In₀.₈₇₅Al₀.₁₂₅As₀.₈₁₂₅Sb₀.₁₈₇₅/ZnₓCd₁₋ₓSe (x = 0.5) heterojunction, pseudomorphic on GaSb(001) by ML-HSE06 with spin–orbit coupling → estimated Eg(In₀.₈₇₅Al₀.₁₂₅As₀.₈₁₂₅Sb₀.₁₈₇₅) 0.320 eV
Si0.28125Ge0.71875/Si0.15625Ge0.84375 on Si0.875Ge0.125(001) by ML-HSE06 with spin–orbit coupling → estimated Eg(Si₀.₂₈₁₂₅Ge₀.₇₁₈₇₅) 0.69 eV
Ge/InAs₁₋ₓPₓ (x = 0.5625) heterojunction, pseudomorphic on Al₀.₅₆₂₅Ga₀.₄₃₇₅P(001) by ML-HSE06 with spin–orbit coupling → estimated Eg(Ge) 0.67 eV
InP/Ge on Ge(001) by ML-HSE06 with spin–orbit coupling → estimated Eg(InP) 1.41 eV
GaP/In0.4375Al0.0625Ga0.5P on AlAs0.875Sb0.125(001) by ML-HSE06 with spin–orbit coupling → estimated Eg(GaP) 1.22 eV
InAs0.5625P0.4375/In0.375Al0.5625Ga0.0625As on In0.25Ga0.75As(001) by ML-HSE06 with spin–orbit coupling → estimated Eg(InAs₀.₅₆₂₅P₀.₄₃₇₅) 0.77 eV
Al0.25Ga0.75P/GaAs0.8125P0.1875 on GaAs(001) by ML-HSE06 with spin–orbit coupling → estimated Eg(Al₀.₂₅Ga₀.₇₅P) 1.70 eV
AlSb/In₀.₃₁₂₅Al₀.₆₈₇₅As₀.₃₇₅Sb₀.₆₂₅ heterojunction, pseudomorphic on InP(001) by ML-HSE06 with spin–orbit coupling → estimated Eg(AlSb) 1.10 eV
AlₓGa₁₋ₓN (x = 0.1875)/MgₓZn₁₋ₓO (x = 0.125) heterojunction, pseudomorphic on ZnO(0001) by ML-HSE06 with spin–orbit coupling → estimated Eg(Al₀.₁₈₇₅Ga₀.₈₁₂₅N) 3.22 eV
ZnₓCd₁₋ₓS (x = 0.5)/GaAs heterojunction, pseudomorphic on GaAs(110) by ML-HSE06 with spin–orbit coupling → estimated Eg(Zn₀.₅Cd₀.₅S) 2.54 eV
InAs₁₋ₓPₓ (x = 0.75)/InₓAl₁₋ₓAs (x = 0.75) heterojunction, pseudomorphic on InP(001) by ML-HSE06 with spin–orbit coupling → estimated Eg(InAs₀.₂₅P₀.₇₅) 1.10 eV
In₀.₂₅Al₀.₆₂₅Ga₀.₁₂₅As₀.₂₅P₀.₇₅/Si heterojunction, pseudomorphic on GaAs(110) by ML-HSE06 with spin–orbit coupling → estimated Eg(In₀.₂₅Al₀.₆₂₅Ga₀.₁₂₅As₀.₂₅P₀.₇₅) 2.01 eV
Al0.375Ga0.625As/Si0.25Ge0.75 on Si0.59375Ge0.40625(001) by ML-HSE06 with spin–orbit coupling → estimated Eg(Al₀.₃₇₅Ga₀.₆₂₅As) 1.64 eV
AlSb/In₀.₃₁₂₅Al₀.₆₂₅Ga₀.₀₆₂₅As heterojunction, pseudomorphic on InP(001) by ML-HSE06 with spin–orbit coupling → estimated Eg(AlSb) 1.05 eV
Zn₀.₁₂₅Mg₀.₈₇₅S₀.₈₁₂₅Te₀.₁₈₇₅/Ge heterojunction, pseudomorphic on InP(001) by ML-HSE06 with spin–orbit coupling → estimated Eg(Zn₀.₁₂₅Mg₀.₈₇₅S₀.₈₁₂₅Te₀.₁₈₇₅) 3.06 eV
Si₁₋ₓGeₓ (x = 0.28125)/Si₁₋ₓSnₓ (x = 0.125) heterojunction, pseudomorphic on Si₀.₆₈₇₅Ge₀.₃₁₂₅(110) by ML-HSE06 with spin–orbit coupling → estimated Eg(Si₀.₇₁₈₇₅Ge₀.₂₈₁₂₅) 1.02 eV
InₓGa₁₋ₓAs (x = 0.3125)/InₓAl₁₋ₓAs (x = 0.0625) heterojunction, pseudomorphic on GaAs(001) by ML-HSE06 with spin–orbit coupling → estimated Eg(In₀.₃₁₂₅Ga₀.₆₈₇₅As) 0.87 eV
InₓGa₁₋ₓP (x = 0.5)/In₀.₃₇₅Al₀.₆₂₅As₀.₅Sb₀.₅ heterojunction, pseudomorphic on Ge(110) by ML-HSE06 with spin–orbit coupling → estimated Eg(In₀.₅Ga₀.₅P) 1.95 eV
AlₓGa₁₋ₓP (x = 0.25)/InₓAl₁₋ₓP (x = 0.125) heterojunction, pseudomorphic on Ge(001) by ML-HSE06 with spin–orbit coupling → estimated Eg(Al₀.₂₅Ga₀.₇₅P) 1.47 eV
InₓGa₁₋ₓAs (x = 0.125)/AlₓGa₁₋ₓAs (x = 0.25) heterojunction, pseudomorphic on Si(001) by ML-HSE06 with spin–orbit coupling → estimated Eg(In₀.₁₂₅Ga₀.₈₇₅As) 0.96 eV
AlₓGa₁₋ₓP (x = 0.8125)/InAs₁₋ₓPₓ (x = 0.9375) heterojunction, pseudomorphic on GaAs(001) by ML-HSE06 with spin–orbit coupling → estimated Eg(Al₀.₈₁₂₅Ga₀.₁₈₇₅P) 1.86 eV
ZnₓCd₁₋ₓSe (x = 0.4375)/ZnSe heterojunction, pseudomorphic on AlP(001) by ML-HSE06 with spin–orbit coupling → estimated Eg(Zn₀.₄₃₇₅Cd₀.₅₆₂₅Se) 1.61 eV
In₀.₄₃₇₅Al₀.₃₇₅Ga₀.₁₈₇₅As/CdₓMg₁₋ₓSe (x = 0.5) heterojunction, pseudomorphic on In₀.₂₅Ga₀.₇₅As(001) by ML-HSE06 with spin–orbit coupling → estimated Eg(In₀.₄₃₇₅Al₀.₃₇₅Ga₀.₁₈₇₅As) 1.32 eV
MgS₁₋ₓSeₓ (x = 0.5625)/AlAs₁₋ₓSbₓ (x = 0.375) heterojunction, pseudomorphic on InP(001) by ML-HSE06 with spin–orbit coupling → estimated Eg(MgS₀.₄₃₇₅Se₀.₅₆₂₅) 3.72 eV
GaAs₁₋ₓPₓ (x = 0.6875)/InₓGa₁₋ₓP (x = 0.125) heterojunction, pseudomorphic on GaAs(001) by ML-HSE06 with spin–orbit coupling → estimated Eg(GaAs₀.₃₁₂₅P₀.₆₈₇₅) 1.65 eV
AlAs0.4375Sb0.5625/In0.5625Al0.4375As on AlAs0.375Sb0.625(001) by ML-HSE06 with spin–orbit coupling → estimated Eg(AlAs₀.₄₃₇₅Sb₀.₅₆₂₅) 1.51 eV
In₀.₁₂₅Al₀.₅₆₂₅Ga₀.₃₁₂₅As/AlAs₁₋ₓSbₓ (x = 0.3125) heterojunction, pseudomorphic on GaAs₀.₈₁₂₅P₀.₁₈₇₅(110) by ML-HSE06 with spin–orbit coupling → estimated Eg(In₀.₁₂₅Al₀.₅₆₂₅Ga₀.₃₁₂₅As) 1.66 eV
Al0.875Ga0.125Sb/GaAs0.1875Sb0.8125 on GaSb(110) by ML-HSE06 with spin–orbit coupling → estimated Eg(Al₀.₈₇₅Ga₀.₁₂₅Sb) 1.37 eV
In₀.₆₂₅Ga₀.₃₇₅As₀.₅₆₂₅Sb₀.₄₃₇₅/GaSb heterojunction, pseudomorphic on AlAs₀.₈₁₂₅Sb₀.₁₈₇₅(001) by ML-HSE06 with spin–orbit coupling → estimated Eg(In₀.₆₂₅Ga₀.₃₇₅As₀.₅₆₂₅Sb₀.₄₃₇₅) 0.259 eV
GaAs/Hg₀.₀₆₂₅Zn₀.₉₃₇₅S₀.₈₁₂₅Te₀.₁₈₇₅ heterojunction, pseudomorphic on Al₀.₃₇₅Ga₀.₆₂₅Sb(110) by ML-HSE06 with spin–orbit coupling → estimated Eg(GaAs) 0.188 eV
In0.75Ga0.25As0.6875P0.3125/GaAs0.75P0.25 on GaAs0.5Sb0.5(001) by ML-HSE06 with spin–orbit coupling → estimated Eg(In₀.₇₅Ga₀.₂₅As₀.₆₈₇₅P₀.₃₁₂₅) 0.75 eV
InP/In0.5625Al0.4375As0.1875Sb0.8125 on GaSb(001) by ML-HSE06 with spin–orbit coupling → estimated Eg(InP) 0.91 eV